Q: What does ML-DFT-PBEsol give for Hf2Zr4Ti4O3 [P21/m]?
A: The predicted band gap is 0.00 eV.

Task: estimate the ML-r2SCAN+rVV10 result for hexagonal Ba3 Ge1 S9 U2 [P6₃/mmc, No. 194].
Answer: hole mass 3.5 m_e

Q: What does ML-DFT-r2SCAN give for monoclinic lithium alanate [P2₁/c, No. 14]?
A: The mean lattice thermal conductivity with one isotope of each element at 300 K by the Boltzmann equation in r2SCAN is 2.90 W/(m K).

Q: What does ML-r2SCAN with HSE06 band edges give for the Mg₂Cu/CdS(0001) interface (remark: this method failed a lab check)?
A: The electron barrier is -0.25 eV.

Task: estimate the ML-DFT-r2SCAN result for the rhombohedral Al1 Fe1 Nb6 (123̄2) surface [R3̄m, No. 166].
Answer: surface energy 2.48 J/m²

Q: What does ML-r2SCAN with HSE06 band edges give for the Hf₂Pd/diamond(001) interface (remark: this method failed a lab check)?
A: The electron barrier is 3.93 eV.

Q: What does ML-DFT-r2SCAN give for a Co₃Mo/HfO₂ stack (remark: a learned potential made the glass; this method failed a lab check)?
A: The effective work function is 4.20 eV.

Q: What does ML-r2SCAN+rVV10 give for amorphous Al48Si30Hf22 oxide (remark: a learned potential made the glass)?
A: The formation energy is -3.23 eV/atom.

Q: What does ML-r2SCAN+rVV10, quasi-harmonic to first order give for orthorhombic Cd2 Hg1 S3 [Cmc2₁, No. 36]?
A: The mean linear thermal expansion at 300 K by r2SCAN is 3.1 10⁻⁶/K.

Task: estimate the ML-DFT-r2SCAN result for monoclinic Nb4 O18 Sr2 Ti3 [P2₁/c, No. 14].
Answer: hole mass 8.2 m_e

Task: estimate the ML-r2SCAN+rVV10 result for a neutral vacant Pd site in hexagonal Cr3 Ni3 Pd1 [P6₃/mmc, No. 194] (Pd-rich).
Answer: defect formation energy 2.15 eV

Q: What does ML-r2SCAN+rVV10 give for Tl4Si7S3 [P-3m1]?
A: The energy of formation is -0.23 eV per atom.

Task: estimate the ML-r2SCAN+U result for monoclinic stannic sulfite [P2₁/c, No. 14] (at 300 K).
Answer: isotopically pure lattice thermal conductivity 2.27 W/(m K)

Task: estimate the ML-DFT-HSE06 result for P on O's site in BaSi4O9 [P-6c2] (remark: further charges may be stable).
Answer: transition level above valence band (+1/0) 2.40 eV

Task: estimate the ML-r2SCAN+rVV10 result for tetragonal Ag1 As2 Sc5 [P4/nmm, No. 129].
Answer: predicted band gap 0.00 eV

Task: estimate the ML-DFT-r2SCAN result for Cs3CuMn2 [R-3c].
Answer: predicted band gap 0.09 eV